Surrogate-model predictions

Within surrogate HSE06, a complex of a single Si atom replacing C and the Co interstitial at nearest-neighbour separation in diamond is found to have a binding energy (positive if they attract) (Si_C(0) + Co_i(+1) → Si_C–Co_i(+1)) of -0.04 eV.